ML-r²SCAN+rVV10 predicts that the Zr₂₄P₈H (10-2) surface (P2) has a specific surface energy of 2.12 J/m². ML-r²SCAN+U predicts that BeCoO₂ (R-3m) (remark: without LO-TO splitting) has a highest optical phonon frequency at Γ of 787 cm-1. ML-DFT-r2SCAN gives Zr₈Rb₅O₁₈ (Pm) an estimated band gap of 0.00 eV. ML-r²SCAN+U predicts that Sr2Mn2O5 (Fdd2) has a hole effective mass of 4.1 m_e. ML-r²SCAN+rVV10 with HSE06 band edges predicts that the Au (001)/spinel-type ZnGa₂O₄ (001) interface has a barrier height ΦBn of 1.55 eV. ML-r²SCAN+rVV10 with HSE06 band edges predicts that a fcc Ni (111)/cubic InSb (110) Schottky contact (remark: this method failed a lab check) has a barrier height ΦBn of -0.32 eV. ML-r²SCAN+rVV10 gives amorphous SiBN:H (7 at.% Si, 42 at.% B, 26 at.% N and 25 at.% H, mass density 2.294 g cm⁻³) (remark: a learned potential made the glass) a formation energy per atom of -0.42 eV/atom. ML-r²SCAN+rVV10 predicts that bilayer VBr4 (remark: this method failed a lab check) has an interlayer separation energy of 0.210 J/m². ML-r²SCAN+rVV10 gives the PrPS (001) surface (Pnma) (remark: 4f levels left out) an ionisation energy of 5.50 eV. ML-r²SCAN+rVV10 gives GaInHgTe₃S (P1) (300 K) an isotopically pure lattice thermal conductivity of 1.40 W m⁻¹ K⁻¹. ML-DFT-r2SCAN predicts that Rh₃NiCu₅Sc₃ (P-1) has an estimated band gap of 0.00 eV. ML-DFT-r2SCAN predicts that Rh2GeSb (Pmn21) has a bulk resistivity at room temperature of 27.8 uOhm cm. ML-r²SCAN+rVV10 gives As₅H₆N₄ONb (C2/c) a hole effective mass of 1.51 m_e. ML-r²SCAN+rVV10 with HSE06 band edges predicts that the Zr_Y defect in Bi₄Au₃Y₃ (I-43d) (remark: further charges may be stable) has a trap level Et − Ev (0/+1) of 0.74 eV. ML-r²SCAN+rVV10 with HSE06 band edges gives a fcc Pt (110)/cuprite Cu₂O (111) Schottky contact (remark: this method failed a lab check) a barrier height ΦBn of 1.11 eV. ML-r²SCAN+rVV10 predicts that amorphous Zr₂₄.₉La₇.₆Si₂.₁O₆₅.₄ (remark: a learned potential made the glass) has a formation energy per atom of -3.67 eV/atom. ML-r²SCAN+U gives the (Co_Ru + Ru_Co) defect complex in Co₃BRu₃SN₆O (R-3m) (charge: 0) a formation energy of a pair of neighbouring anti-site defects of 0.51 eV. ML-DFT-r2SCAN gives ordered W₀.₇₅Mo₀.₂₅SeS (P3m1) an electron effective mass m* of 0.53 m_e. ML-DFT-r2SCAN predicts that a dilute solid solution of hafnium in scandium (P6₃/mmc) has a heat of solution with respect to the pure elemental solute of 0.35 eV. ML-r²SCAN with HSE06 band edges predicts that YIr₂/Si (100) (remark: this method failed a lab check) has a barrier height ΦBn of 0.48 eV. ML-DFT-r2SCAN gives Gd6Fe16Re9Ge4B24 (C2/c) a compression modulus of 199 GPa. ML-DFT-r2SCAN predicts that Mg₃Sr₂S₅ (Cmcm) has an estimated band gap of 2.96 eV. ML-r²SCAN+rVV10 predicts that Pm-3m CsHgF3(100) on P63/mmc BN(0001) (remark: this method failed a lab check) has a work of interfacial separation of 0.44 J/m². ML-r²SCAN with HSE06 band edges gives HfRu/SiGe (100) (remark: this method failed a lab check) a barrier height ΦBn of 0.55 eV. ML-DFT-r2SCAN gives Cd₂HgPt₃ (P4/nmm) a compression modulus of 153 GPa. ML-r²SCAN+rVV10 predicts that bilayer TaNi₂Te₃ (remark: this method failed a lab check) has an interlayer separation energy of 0.354 J/m². ML-DFT-HSE06 predicts that AgNaSe (P4/nmm) has an estimated band gap of 0.99 eV. ML-DFT-r2SCAN predicts that Ca₂SiAgO₆ (R3) (remark: without LO-TO splitting) has a highest optical phonon frequency at Γ of 753 cm-1. ML-DFT-HSE06 gives ordered CaTe₀.₈₇₅Se₀.₁₂₅ (P-42m) an estimated band gap of 3.26 eV. ML-r²SCAN+U and HSE06 gives ZnMoF5 (P212121) an ε_inf of 2.39. ML-r²SCAN+rVV10 with HSE06 band edges predicts that a tetragonal AlInP₂ (112) [zincblende (110)]/orthorhombic ScAlN₂ (010) [wurtzite (10-10)] heterostructure has a valence band discontinuity ΔEv (positive if higher in AlInP₂) of 1.35 eV. ML-DFT-r2SCAN predicts that Ni₂Pd₂Li (R-3m) has a bulk resistivity at room temperature of 6.1 uOhm cm.